Properties predicted by machine learning for possibly hypothetical materials (not calculations).

| Formula | Symmetry | System | Method | Remark | Result |
|---|---|---|---|---|---|
| tetragonal SrGeN2 | I-42d | neutral vacancy on the N sublattice (VN), N-rich | ML-r²SCAN | - | formation enthalpy 2.67 eV |
| rhombohedral CeLiS2 | R-3m | - | ML-r²SCAN | - | high-frequency dielectric constant ε_∞ (r2SCAN) 5.65 |
| InxGa1−xAs (x = 0.0625)/ZnxMg1−xTe (x = 0.1875) heterojunction, (001) orientation, at the in-plane lattice constant of CdTe | - | - | ML-HSE06 + spin-orbit coupling | this method failed a lab check | CBM of Zn0.1875Mg0.8125Te relative to In0.0625Ga0.9375As 1.72 eV |
| monoclinic MgCuKS2 | P2/c | at 300 K | ML-r²SCAN | - | isotope-pure lattice thermal conductivity (LTC) 1.44 W/m-K |
| tetragonal Al3AuNb2 | P4/mmm | - | ML-r²SCAN | - | plasma energy ħω_p 4.42 eV |
| AcAg5F8 | I-4m2 | - | ML-r²SCAN | - | hole effective mass 8.1 m_0 |
| anosovite-type tantalum(V) nitride | - | interstitial S atom (S_i) | an ML model of the study of a defect (r²SCAN, against HSE06's band edges) | further charges may be stable | defect formation energy (DFE) with E_F at the center of the band gap, under defect-favoring growth conditions 2.95 eV |
| cubic molybdenum | Im-3m | dilute Ir impurity | ML-r²SCAN | - | dissolution energy from the elemental solute 0.34 eV |